Surrogate-model predictions

At the ML-HSE06 level, Cu on Ga's site next to Re on Ga's site in zinc-blende GaAs (remark: shallow levels aren't counted) shows a -1/-2 thermodynamic level (from VBM) of 1.18 eV.
At the estimated HSE06 level, an extra, interstitial O atom beside O substituting for Hf in polar orthorhombic HfO2 (remark: shallow levels aren't counted) shows a thermodynamic 0/-2 level above the valence band of 2.11 eV.
At the ML-HSE06 level, Nb on Zn's site next to interstitial Fe in crystalline InGaZnO4, with Ga and Zn ordered in rows (remark: shallow levels aren't counted) shows a transition level above valence band (+4/+3) of 1.43 eV.
At the ML-HSE06 level, the N_O-O_i pair in monoclinic ZrO2 in P21/c (remark: shallow levels aren't counted) shows a transition level for -1/-3 relative to the VBM of 2.89 eV.
At the ML-predicted HSE06 level, Sc at a site normally held by Si next to the As_Si substitutional defect in α-quartz SiO2 in P3221 (remark: shallow levels aren't counted) shows a +1/0 ionization level above the VBM of 0.56 eV.
At the ML-HSE06 level, a single Cl interstitial and Y substituting for Ga on neighbouring sites in hexagonal GaN (remark: shallow levels aren't counted) shows a thermodynamic +1/0 level above the valence band of 2.3 eV.
At the estimated HSE06 level, the Ga_i-Ga_i pair in beta-Ga2O3 in C2/m (remark: shallow levels aren't counted) shows a +6/+4 ionization level above the VBM of 2.83 eV.
According to ML-HSE06, C at a Si site paired with C on the Si site in β-Si3N4 (remark: shallow levels aren't counted) has a +2/+1 level relative to the VBM of 0.05 eV.
At the ML-HSE06 level, the 1NN complex of one Mg atom in place of a host Sn atom with the H_i defect in rutile SnO2 in P42/mnm (remark: shallow levels aren't counted) shows a +1/0 level relative to the VBM of 0.65 eV.
At the surrogate HSE06 level, C at a site normally held by As and Re at a site normally held by Al side by side in B3 AlAs (remark: shallow levels aren't counted) shows a ε(+1/0) referenced to the valence band edge of 0.91 eV.
At the estimated HSE06 level, interstitial Cu beside interstitial Cl in 4H-SiC in P63mc (remark: shallow levels aren't counted) shows a +2/0 thermodynamic level (from VBM) of 1.86 eV.
According to ML-estimated HSE06, a Be atom at an interstitial site beside a Ge atom occupying an Al site in α-Al2O3 (remark: shallow levels aren't counted) has a (-1/-3) level measured from the valence band maximum of 7.65 eV.
At the ML-predicted HSE06 level, W on La's site next to interstitial Li in hexagonal La2O3 (remark: shallow levels aren't counted) shows a 0/-1 charge-state transition energy above the VBM of 4.44 eV.
At the ML-HSE06 level, the first-neighbour pair formed by Ba occupying one Ga site and the In_Ga substitutional defect in zinc-blende GaP in F-43m (remark: shallow levels aren't counted) shows a transition level for 0/-1 relative to the VBM of 0.56 eV.
According to surrogate HSE06, the Lu_Hf-Zr_Hf pair in hafnon (HfSiO4) (remark: shallow levels aren't counted) has an energy of the -1/-2 transition above the valence band top of 6.43 eV.
According to estimated HSE06, a complex of a selenium atom occupying a sulfur site and zinc in place of one molybdenum atom in bulk 2H-MoS2 (remark: shallow levels aren't counted) has a thermodynamic charge transition level (-1/-2) from the valence band of 0.67 eV.
According to estimated HSE06, a complex of the Si interstitial and the Mn interstitial at nearest-neighbour separation in diamond cubic Si in Fd-3m (remark: shallow levels aren't counted) has a 0/-1 level, VBM-referenced of 1.13 eV.
At the ML-HSE06 level, gallium in place of one tungsten atom next to substitutional nitrogen on the selenium sublattice in bulk 2H-WSe2 (remark: shallow levels aren't counted) shows a ε(-2/-3) above the valence band maximum of 1.05 eV.
According to ML-estimated HSE06, a nearest-neighbor pair of interstitial Mn and Sn on the C site in diamond (remark: shallow levels aren't counted) has a +2/+1 ionization level above the VBM of 1.76 eV.
At the estimated HSE06 level, the first-neighbour pair formed by substitutional P on the Zr site and substitutional P on the Zr site in Hf0.5Zr0.5O2 in hafnia's polar orthorhombic form, with Hf and Zr in alternate (001) planes (remark: shallow levels aren't counted) shows a transition level above valence band (-2/-4) of 5.09 eV.
According to estimated HSE06, the 1NN complex of I occupying one O site with substitutional Sr on the Ce site in ceria (CeO2) in Fm-3m (remark: shallow levels aren't counted) has a ε(+3/+1) − E_V of 0.74 eV.
According to surrogate HSE06, Si on S's site next to a vacancy of S in cubic ZnS (remark: shallow levels aren't counted) has a +2/+1 level relative to the VBM of 0.87 eV.
At the ML-estimated HSE06 level, a complex of P at a Ge site and Te replacing a Ge atom in diamond-cubic Ge (remark: shallow levels aren't counted) shows a transition level above valence band (+2/+1) of 0.15 eV.
At the ML-HSE06 level, a complex of gallium replacing an indium atom and a cobalt atom at an interstitial site in c-In2O3 (remark: shallow levels aren't counted) shows a ε(+3/+2) above the valence band maximum of 0.87 eV.